BaV4S7 (space group P21/c) was studied in ML-DFT-HSE06, where its estimated E_g equals 1.32 eV.

Within ML-DD-r²SCANH with spin-orbit coupling, KAlSe2 (space group C2/c, no. 15) is found to have an estimated E_g of 4.71 eV.